These calculated values have been blurred a little, so none is exact.

Result for a Bi₂Te₃/PbI₂ van der Waals heterostructure (remark: this method failed a lab check: barrier for holes), approximate r2SCAN+rVV10 with HSE06 band edges level, valence band lineup (PbI₂ measured from Bi₂Te₃): -0.7 eV.
The short answer is that the approximate r2SCAN+rVV10 with HSE06 band edges valence band lineup (SnS measured from Ca(OH)₂) for Ca(OH)2 on SnS (remark: this method failed a lab check: barrier for holes) is 1.00 eV.
The approximate r2SCAN+rVV10 with HSE06 band edges prediction for the valence band lineup (BiTeI measured from BiOCl) of a BiOCl/BiTeI van der Waals heterostructure (remark: this method failed a lab check: barrier for holes) is about 1.80 eV.
We report the approximate r2SCAN+rVV10 with HSE06 band edges valence band lineup (HfSSe measured from PdS₂) for a PdS₂/HfSSe van der Waals heterostructure (remark: this method failed a lab check: barrier for holes) as -0.01 eV.
With approximate r2SCAN+rVV10 with HSE06 band edges, the valence band lineup (MoO₃ measured from MoTe₂) for a MoTe₂/MoO₃ van der Waals heterostructure (remark: unreliable, as it has next to no gap; this method failed a lab check: barrier for holes) is -3.12 eV.
Note that the approximate r2SCAN+rVV10 with HSE06 band edges valence band lineup (HfS₂ measured from PtSSe) for a PtSSe/HfS₂ van der Waals heterostructure (remark: this method failed a lab check: barrier for holes) is -0.90 eV.
